Surrogate-model predictions for possibly hypothetical materials.

We ran ML-r2SCAN+rVV10 on P4/mmm FePt(101) on Pm-3m TiRe(100) and found that its contact potential is 0.29 eV. When SnFr2As2S6 (No. 147) is calculated with ML-r2SCAN+rVV10, the highest longitudinal phonon frequency at gamma is 402 cm-1. When SiSn7Pt8S32 (No. 12) is calculated with ML-r2SCAN+rVV10, the predicted band gap with spin-orbit coupling is 1.37 eV. We ran ML-r2SCAN meta-GGA on ScAu2La8 (No. 12) and found that its permittivity at 633 nm (ε1) is -12.7. When Sm3LuCaO7 (No. 2) is calculated with ML-HSE06 hybrid DFT (remark: 4f levels left out), the predicted least direct gap is 5.30 eV. We ran ML-r2SCAN meta-GGA on aluminate sodalite Al6Ca4O12Te and found that its magnetic moment is 0.000 μB/atom. We ran ML-r2SCAN meta-GGA on ThCaCs2Te4 (No. 10) and found that its Poisson ratio is 0.262. We ran ML-r2SCAN meta-GGA on Cu4FeTi2Ca (No. 189) and found that its lowest plasma frequency is 1.75 eV.